Read every value below as a machine-learned estimate of what the stated method would give, not as a calculation or measurement. Some random noise has been added.

What does ML-predicted r2SCAN+rVV10 give for the impurity-modified work of separation of an interface holding 7.5 atoms/nm² of C between TiAl(101) and Al-ended Ti2AlN(0001) (211 MAX structure) (remark: this method has passed no lab check, and failed one on pairs that react)? about 2.9 J/m².
For the separation energy per unit area (after relaxation, impurity kept on the side that minimizes the energy) of an interface holding 2.0e14 atoms/cm² of O between W(110) and B-type pentoxide-type Nb2O5(110) (remark: not checked against measurements), ML-predicted r2SCAN yields about 1.3 J/m².
System: an overlayer of Cr(110) on rock salt-type NaF(001) with B at 0.60 monolayer coverage at the buried interface (remark: not checked against measurements); functional: ML-predicted r2SCAN; impurity-modified work of separation: 0.43 J/m2.
In the case of a layer of Sb(0001) on a substrate of Ta-ended Ta2N(0001) (ε-Fe2N structure) with 1 ML of Mn sandwiched between them (remark: this method has passed no lab check, and failed one on pairs that react), the relaxed separation work (lower of the values for leaving the impurity on the film or on the substrate) from ML-predicted r2SCAN+rVV10 is 3.1 J/m2.
The ML-predicted r2SCAN+rVV10 number for the relaxed separation work (lower of the values for leaving the impurity on the film or on the substrate) of Mo(110) bonded to N-ended ε-Fe2N-type Ta2N(11-21) with 4.9 atoms/nm² of Cl in between (remark: this method has passed no lab check, and failed one on pairs that react) is about 0.3 J/m2.
We consider Ba(110)/rock salt-type TiC(110) with 3.8e14 S atoms per square centimetre between film and substrate (remark: this method has passed no lab check, and failed one on pairs that react), for which the ML-predicted r2SCAN+rVV10 work of separation (relaxed, with the impurity staying on whichever surface gives the lower energy) is 2.0 J/m².
The short answer is that the ML-predicted r2SCAN+rVV10 relaxed separation energy per unit area for Cd(0001) deposited over a sheet density of 6.0e14 Si atoms per cm² on YF3(010) (β-YF3 structure) (remark: this method failed a lab check: a work of adhesion's change between two substrates) is 0.3 J/m².
As for Sn(100) deposited over Al impurities at 9.5e14 cm⁻² on B-ended aluminium diboride-type ScB2(11-21) (remark: this method has passed no lab check, and failed one on pairs that react), the film-substrate work of separation (including relaxation, with the impurity remaining on the surface where it is more stable) with ML-predicted r2SCAN+rVV10 comes out at about 1.4 J/m2.
